compound & symmetry & theory & result \\
\hline
BaGaPaO5 & C2/c & ML-r2SCAN & electronic permittivity by r2SCAN 3.78 \\
La3TaO7 & Cmcm & ML-HSE06, on the structure from r2SCAN & electronic permittivity in HSE06 4.21 \\